# Properties predicted by machine learning for possibly hypothetical materials (not simulated directly)

formula  symmetry  functional  largest thickness coupling k2 [%]
lithium copper aluminum sulfide LiCuAl₂S₄  I4̄2m, No. 121  ML-r2SCAN  0.20
BaGe2As2  P42mc  ML-r2SCAN  0.02
Zn2FeNbO6  R3  ML-r2SCAN+U and HSE06  8.32
Cs2RbNa3Ag3P3  P1  ML-r2SCAN  0.16
nickel calcium oxide NiCa₃O₄  Cm, No. 8  ML-r2SCAN  9.03
calcium yttrium fluoride CaYF₅  F222, No. 22  ML-r2SCAN  0.37
Zn3In4O9  R3  ML-r2SCAN  1.34
Sn₂O₂F₃  Cc, No. 9  ML-r2SCAN+U and HSE06  3.18